Machine-learning estimates, not calculations

## P63/mmc Tc(10-11) on Fm-3m CoSi2(111)
surrogate r²SCAN+rVV10 results
interface separation energy: 4.38 J m⁻²

## La(001) on MoC(10−11) (tungsten carbide structure)
surrogate r²SCAN+rVV10 results
remark: this method has passed no lab check, and failed one on pairs that react
work of interfacial separation per unit area: 3.08 J m⁻²

## pyrite-type PdSb$_2$(111)/trigonal MgBe$_2$N$_2$(0001) junction
surrogate r²SCAN+rVV10 results
remark: this method failed a lab check: work of separation
interface separation energy: 0.78 J m⁻²

## Mo(110) in contact with TiSi(110)
surrogate r²SCAN+rVV10 results
remark: this method has passed no lab check, and failed one on pairs that react
work of interfacial separation per unit area: 3.87 J m⁻²

## Ba(110) in contact with RuO$_2$(101)
surrogate r²SCAN+rVV10 results
remark: this method has passed no lab check, and failed one on pairs that react
work of interfacial separation per unit area: 2.75 J m⁻²

## tetragonal V$_8$N(110)/δ-UO$_3$(100) junction
surrogate r²SCAN+rVV10 results
remark: this method failed a lab check: work of separation
interface separation energy: 3.73 J m⁻²

## hexagonal Pd$_2$Si(0001)/cubic SrN$_2$O$_6$(111) junction
surrogate r²SCAN+rVV10 results
remark: this method failed a lab check: work of separation
interface separation energy: 0.53 J m⁻²

## fcc Cu(111)/cubic Cs$_2$GeF$_6$(110) junction
surrogate r²SCAN+rVV10 results
remark: this method failed a lab check: work of separation
interface separation energy: 0.31 J m⁻²

## Fm-3m HfC(100) on P21/c LaTaO4(100)
surrogate r²SCAN+rVV10 results
remark: this method failed a lab check: work of separation
interface separation energy: 0.91 J m⁻²

## P4mm BaTiO3(110) on Pnma SrGd2O4(001)
surrogate r²SCAN+rVV10 results
interface separation energy: 1.96 J m⁻²

## cubic NdSe(100)/anti-ThCr2Si2-type Gd$_2$BiO$_2$(001) junction
surrogate r²SCAN+rVV10 results
interface separation energy: 1.76 J m⁻²

## Os(0001) in contact with MoB(110)
surrogate r²SCAN+rVV10 results
remark: this method has passed no lab check, and failed one on pairs that react
work of interfacial separation per unit area: 4.72 J m⁻²